Estimates, from a fitted model

# ML-estimated work function [eV]; ML-estimated Debye temperature Θ_D [K]; ML-estimated volume per atom [Å³]
Fe₃Sc₃O (P-31m, No. 162) = 3.2 399 14.70
Pt₂Ge = 5.1 236 16.12
NaGaGe = 2.6 246 22.2
Ga₂SiPbS₆ = 5.1 243 22.5
As3Se5 = 5.0 179 25.8
C₀.₉Ga₀.₁ = 4.6 695 9.66
CH₆NSnF₃ = 4.9 251 10.12
Nd₀.₉₉La₀.₀₁ = 3.2 161 34.3
Sn₄Ho₂CN₆ (P2₁/c, No. 14) = 4.4 316 16.29
Cr8B11 = 4.3 896 8.11
P0.99Mg0.01 = 4.3 312 20.5
Er₂CaGe₂ = 3.3 298 24.3
Ni2SnO4 = 5.3 494 10.77
MnP2 = 4.9 709 13.29
HoGa₄ = 4.0 274 18.94
ZrS₁.₄₅Se₀.₅₅ = 5.3 256 23.3